Predictions of a model fitted to DFT for possibly hypothetical materials:

compound	functional	remark	Schottky barrier to the conduction band [eV]
NiS(022̄1) [R3m] deposited on As₂Se₃(010) [P2₁/c]	ML-r2SCAN+rVV10 with HSE06 band edges	this method failed a lab check	1.12